Estimated by a model fitted to DFT

Q: What does surrogate r²SCAN+rVV10 give for orthorhombic IrSi(010) on a full-Heusler Co2FeAl(110) substrate?
A: The W_sep is 3.94 J m-2.

Task: estimate the surrogate r²SCAN+rVV10 result for tetragonal BaZrN2(001) on a cubic CoAl2O4(100) substrate.
Answer: W_sep 1.88 J m-2

Q: What does surrogate r²SCAN+rVV10 give for I41md NbP(001) on Cmcm ScSi(010)?
A: The W_sep is 2.99 J m-2.

Q: What does surrogate r²SCAN+rVV10 give for Amm2 BaTiO3(100) on P42/nmc ZrO2(001)?
A: The W_sep is 1.72 J m-2.

Task: estimate the surrogate r²SCAN+rVV10 result for hexagonal Co(0001) on a hexagonal NbB2(0001) substrate.
Answer: W_sep 5.31 J m-2

Task: estimate the surrogate r²SCAN+rVV10 result for cubic ZrN(100) on a cubic ScPd3(100) substrate.
Answer: W_sep 2.87 J m-2

Q: What does surrogate r²SCAN+rVV10 give for TiO2(100) (P42/mnm) on an orthorhombic BeSiN2(010) substrate?
A: The W_sep is 1.34 J m-2.

Task: estimate the surrogate r²SCAN+rVV10 result for cubic SrTl(110) on a hexagonal PdTe(10-10) substrate.
Answer: W_sep 1.5 J m-2